Estimates for ideal, clean interfaces

Formula; Functional; Interface separation energy [J m⁻²]
Zr (0001) on a Ti (10-11) substrate; estimated r2SCAN+rVV10; 3.9
Cmc21 Bi2GeO5(100) on I-42m Cu2ZnGeSe4(001); estimated r2SCAN+rVV10; 0.6